Calculated results with some random noise added

[approximate HSE06 hybrid DFT] HfZrO4 in Pc, Mg on Hf's site next to N on O's site, an ordered alloy: binding energy (positive if they attract) (Mg_Hf(-2) + N_O(+1) → Mg_Hf–N_O(-1)) = 0.59 eV
[approximate HSE06 hybrid DFT] α-Al2O3 in R-3c, No. 167, C on the O site adjacent to Si on the Al site (CO–SiAl) (remark: the host may rearrange around C_O–Si_Al(+7); C_O–Si_Al(+7) may not be converged; C_O(+6) may not be converged): binding energy (positive if they attract) (C_O(+6) + Si_Al(+1) → C_O–Si_Al(+7)) = -2.3 eV